Cu2TiO4 (space group #4) | ML-DFT-r2SCAN | enthalpy of formation: -1.79 eV/atom